Rough figures, taken from calculations and perturbed at random

- La$_2$O$_3$ [P$\bar{3}$m1, no. 164], diffusion of the Ca$_{La}$-V$_{La}$ complex, hexagonal, 4- charge state: approximate HSE06 (remark: The guest and the vacancy have formal charges of one sign, so they may repel, and be kept together only by the definition) E$_m$ in the (0 0 1) plane 1.5 eV
- HfO$_2$ [Pca2$_1$, no. 29], migration of the P interstitial, polar orthorhombic, 5+ charge state: approximate r²SCAN migration energy along [0 0 1] 1.8 eV